{"compound": "Cs2In4I7Br7", "space_group": "P-1", "method": "ML-HSE06", "index of refraction": 1.86}